Predictions of a model fitted to DFT for known or invented materials (not first-principles results):

compound & space group & case & functional & result \\
\hline
(105)-oriented SmTaO4 surface & No. 107 & - & an ML model of the study of adsorption in HSE06 (starting from r2SCAN's structures) & ΔE_H* (HSE06) 0.93 eV \\
NiGa2 & P4/mmm & (100) surface & ML-RPBE & CO adsorption energy (RPBE) -0.99 eV \\